# Output of a DFT surrogate for possibly hypothetical materials

ML-r²SCAN predicts that rhombohedral Sr$_{6}$BiGa(BO$_{3}$)$_{6}$ (R$\bar{3}$) (evaluated at temperature T = 300 K) has a median v$_{g}$ (heat carriers) of 2.68 km/s. ML-r²SCAN gives tetragonal ordered MgGe$_{0.5}$Si$_{0.5}$As$_{2}$ (I$\bar{4}$2m) (evaluated at temperature T = 300 K) a median v$_{g}$ (heat carriers) of 2.53 km/s. ML-r2SCAN+rVV10 predicts that Ga2SeS2 (I41md) (at 300 K) has a median v$_{g}$ (heat carriers) of 2.07 km/s. ML-r2SCAN+rVV10 predicts that Cs2LuScS4 (P-3m1) (at 300 K) has a median v$_{g}$ (heat carriers) of 2.05 km/s. ML-r2SCAN+rVV10 gives rhombohedral Ba$_{3}$MgUS$_{6}$ (R$\bar{3}$c) (evaluated at temperature T = 300 K) a median v$_{g}$ (heat carriers) of 2.25 km/s. ML-r2SCAN+U predicts that monoclinic Mg$_{3}$Ti$_{2}$VNiO$_{9}$ (P2/c) (evaluated at temperature T = 300 K) has a median v$_{g}$ (heat carriers) of 4.40 km/s. ML-r2SCAN+U gives trigonal BiCoSO$_{6}$ (P$\bar{3}$1c) (evaluated at temperature T = 300 K) a median v$_{g}$ (heat carriers) of 2.64 km/s. ML-r²SCAN gives orthorhombic Ba$_{3}$ScRhO$_{6}$ (Pmm2) (evaluated at temperature T = 300 K) a median v$_{g}$ (heat carriers) of 2.64 km/s. ML-r²SCAN gives triclinic Ba$_{2}$CeTiO$_{6}$ (P$\bar{1}$) (evaluated at temperature T = 300 K) a median v$_{g}$ (heat carriers) of 2.21 km/s. ML-r2SCAN+U+rVV10 gives monoclinic GePdO$_{4}$ (C2/m) (evaluated at temperature T = 300 K) a median v$_{g}$ (heat carriers) of 4.58 km/s. ML-r²SCAN gives monoclinic Y$_{2}$OSe$_{2}$ (P2$_{1}$/c) (evaluated at temperature T = 300 K) a median v$_{g}$ (heat carriers) of 2.40 km/s. ML-r2SCAN+rVV10 gives orthorhombic SrCl$_{2}$ (Pnnm) (evaluated at temperature T = 300 K) a median v$_{g}$ (heat carriers) of 1.93 km/s. ML-r2SCAN+U predicts that monoclinic MnScTiO$_{5}$ (P2$_{1}$/c) (evaluated at temperature T = 300 K) has a median v$_{g}$ (heat carriers) of 3.53 km/s. ML-r²SCAN predicts that Sr5CuW2Br2O11 (P21/c) (at 300 K) has a median v$_{g}$ (heat carriers) of 2.17 km/s. ML-r²SCAN gives rhombohedral SrCN$_{2}$ (R$\bar{3}$m) (evaluated at temperature T = 300 K) a median v$_{g}$ (heat carriers) of 3.00 km/s. ML-r²SCAN predicts that orthorhombic Na$_{2}$O (Pnma) (evaluated at temperature T = 300 K) has a median v$_{g}$ (heat carriers) of 2.96 km/s.